Surrogate-model predictions

Q: What does surrogate r2SCAN give for Co_i diffusion in rhombohedral lithium metatantalate (doubly positive)?
A: The migration barrier is 1.8 eV.

Q: What does surrogate HSE06 give for a defect pair of substitutional Ga and substitutional Se (Ga_Si–Se_Si) in diamond cubic elemental silicon in Fd-3m, #227 (remark: shallow levels aren't counted)?
A: The transition level above valence band (+1/0) is 0.97 eV.

Task: estimate the ML-estimated HSE06 result for a defect pair of Mn replacing Si and a native C interstitial (Mn_Si–C_i) in 4H-carborundum.
Answer: binding energy (positive if they attract) (Mn_Si(-1) + C_i(0) → Mn_Si–C_i(-1)) 1.81 eV

Task: estimate the estimated HSE06 result for a defect pair of Mg replacing Ga and Mo replacing Ga (Mg_Ga–Mo_Ga) in monoclinic gallium sesquioxide (remark: shallow levels aren't counted).
Answer: transition level above valence band (0/-1) 3.6 eV

Task: estimate the ML-predicted HSE06 result for a defect pair of Be replacing Hf and Sr replacing Hf (Be_Hf–Sr_Hf) in monoclinic hafnium(IV) oxide in P21/c, #14.
Answer: binding energy (positive if they attract) (Be_Hf(+1) + Sr_Hf(0) → Be_Hf–Sr_Hf(+1)) 1.95 eV

Task: estimate the estimated HSE06 result for a defect pair of In replacing Al and P replacing Al (In_Al–P_Al) in α-aluminum(III) oxide.
Answer: binding energy (positive if they attract) (between neutral defects) 0.31 eV

Task: estimate the estimated HSE06 result for a defect pair of Mo replacing In and P replacing In (Mo_In–P_In) in bixbyite diindium trioxide.
Answer: binding energy (positive if they attract) (between neutral defects) 0.44 eV

Task: estimate the ML-estimated HSE06 result for a defect pair of Ga replacing Zr and the Cl interstitial (Ga_Zr–Cl_i) in monoclinic zirconium(IV) oxide in P21/c, #14 (remark: shallow levels aren't counted).
Answer: transition level above valence band (+2/+1) 0.68 eV

Q: What does estimated HSE06 give for a defect pair of C replacing Si and Ca replacing Si (C_Si–Ca_Si) in β-trisilicon tetranitride (remark: shallow levels aren't counted)?
A: The transition level above valence band (+1/0) is 0.64 eV.

Task: estimate the surrogate HSE06 result for Ti on Ca's site next to a vacancy of Ca in CaF2 in Fm-3m.
Answer: binding energy (positive if they attract) (between neutral defects) 9.01 eV

Q: What does ML-estimated HSE06 give for a defect pair of substitutional Ag and substitutional Pd (Ag_C–Pd_C) in C (carbon) in Fd-3m, #227 (remark: shallow levels aren't counted)?
A: The transition level above valence band (0/-1) is 2.08 eV.

Q: What does estimated HSE06 give for Hf on Ga's site next to Sn on Ga's site in wurtzite GaN in P63mc?
A: The binding energy (positive if they attract) (Hf_Ga(+1) + Sn_Ga(+1) → Hf_Ga–Sn_Ga(+2)) is -0.45 eV.

Q: What does ML-estimated HSE06 give for a defect pair of Al replacing B and an As vacancy defect (Al_B–Vac_As) in c-boron monoarsenide?
A: The binding energy (positive if they attract) (between neutral defects) is 1.54 eV.

Q: What does surrogate HSE06 give for a defect pair of As replacing In and Zn replacing In (As_In–Zn_In) in zinc-blende indium monophosphide in F-43m, #216?
A: The binding energy (positive if they attract) (Fermi level at the valence band's top) is 0.59 eV.

Q: What does ML-HSE06 give for a defect pair of N replacing O and the Mn interstitial (N_O–Mn_i) in zincite (zinc monoxide)?
A: The binding energy (positive if they attract) (N_O(-1) + Mn_i(+1) → N_O–Mn_i(0)) is 1.16 eV.

Q: What does ML-estimated HSE06 give for a defect pair of Na replacing Mo and W replacing Mo (Na_Mo–W_Mo) in molybdenite (moly disulfide) in P63/mmc, #194?
A: The binding energy (positive if they attract) (Na_Mo(-1) + W_Mo(0) → Na_Mo–W_Mo(-1)) is 0.09 eV.